Q: What does ML-r²SCAN give for orthorhombic VMnMo14 (Cmmm)?
A: The ρ_calc is 9.8 g/cm^3.

Task: estimate the ML-r2SCAN+rVV10 result for orthorhombic Cs6AcLaBi4Se12 (I222).
Answer: hole density-of-states effective mass 2.64 m₀

Task: estimate the ML-r²SCAN result for Gd3Sc5Te12 (P1).
Answer: sound velocity vT (shear mode) 1.95 km/s

Q: What does ML-r²SCAN give for tetragonal ScTaSn3SbPd13 (P4/mmm)?
A: The average interband ε₂ between 800 and 2500 nm is 38.3.

Q: What does ML-r²SCAN give for tetragonal Zr2Y (I4/mmm)?
A: The single-crystal elastic constant C11 is 108 GPa.

Q: What does ML-r2SCAN+U give for tetragonal AsCrSbO6 (P4_2nm)?
A: The in-plane (ab) electron effective mass is 0.45 m₀.

Q: What does ML-r2SCAN+rVV10 give for Al3GaBi4S10 (P-42m)?
A: The ρ_calc is 4.78 g/cm^3.

Q: What does ML-r2SCAN+rVV10 shifted to the HSE06 gap give for monoclinic KRbBeBr4 (P2_1/m)?
A: The optical anisotropy Δn in the long-wavelength limit is 0.0079.

Task: estimate the ML-r2SCAN + spin-orbit coupling result for monoclinic C4H6O7Sr (P2_1).
Answer: r2SCAN band gap with spin-orbit coupling 5.26 eV

Q: What does ML-r²SCAN give for Fe5RuIr6 (P1)?
A: The resistivity–mean free path product along the best axis is 15.8 ×10⁻¹⁶ Ω m².

Q: What does ML-r²SCAN give for Ba2Mg6Na3 (P-62m)?
A: The bulk resistivity × electron mean free path is 23.3 ×10⁻¹⁶ Ω m².

Task: estimate the ML-r²SCAN result for Zr3Rh2AuZn3 (P-62m).
Answer: dielectric loss factor ε″ at 633 nm wavelength 24.7

Task: estimate the ML-r2SCAN+rVV10 result for orthorhombic MnC4 (Fmmm).
Answer: Js 0.004 T

Task: estimate the ML-r2SCAN+rVV10 result for the TiO2-terminated cubic perovskite-structured SrTiO3(001)/Al3Sc(111) interface.
Answer: interlayer distance at the interface 1.78 angstrom

Task: estimate the ML-r²SCAN result for NiGeF6 (R-3).
Answer: magnetization M 0.001 μB/atom

Q: What does ML-r²SCAN give for tetragonal Mn2Ru5GaC2 (P4/mbm)?
A: The minimum principal-axis bare plasma energy ħω_p,min is 2.12 eV.